Surrogate-model predictions

Q: What does ML-estimated HSE06 give for Sb migration by the interstitial mechanism in GaP in F-43m (zinc-blende, charge -1)?
A: The migration barrier is 0.93 eV.

Task: estimate the ML-predicted HSE06 result for phosphorus replacing aluminum adjacent to strontium replacing aluminum (PAl–SrAl) in wurtzite aluminum nitride (remark: shallow levels aren't counted).
Answer: transition level ε(2+/1+) measured from the VBM 0.44 eV

Q: What does ML-estimated HSE06 give for carbon replacing sulfur adjacent to cobalt in an interstitial position (C(S)–Co(i)) in sphalerite (zinc sulfide)?
A: The E_bind for Fermi level in the middle of the gap (energy released on pairing) is 1.82 eV.

Q: What does ML-HSE06 give for fluorine in an interstitial position adjacent to iron in an interstitial position (F(i)–Fe(i)) in m-zirconia?
A: The E_bind for Fermi level at the host's own trapped hole's level (energy released on pairing) is 0.02 eV.

Task: estimate the ML-HSE06 result for potassium in an interstitial position adjacent to vanadium in an interstitial position in rutile germanium dioxide in P4_2/mnm.
Answer: E_bind for neutral pair from neutral constituents (energy released on pairing) 0.56 eV

Q: What does ML-predicted HSE06 give for Re on Si's site next to interstitial Ni in 3C-SiC in F-43m?
A: The E_bind for Re(Si)^•• + Ni(i)^• ⇌ (Re(Si)-Ni(i))^••• (energy released on pairing) is -0.18 eV.

Task: estimate the estimated HSE06 result for phosphorus replacing oxygen adjacent to tantalum replacing hafnium (PO–TaHf) in hafnium oxide (HfO2) in Pca2_1.
Answer: E_bind for P(O)′ + Ta(Hf)′′′ ⇌ (P(O)-Ta(Hf))′′′′ (energy released on pairing) 0.37 eV

Task: estimate the ML-predicted HSE06 result for substitutional germanium adjacent to chlorine in an interstitial position (Ge(Si)–Cl(i)) in silicon-I.
Answer: E_bind for Ge(Si)^× + Cl(i)^× ⇌ (Ge(Si)-Cl(i))^× (energy released on pairing) -0.05 eV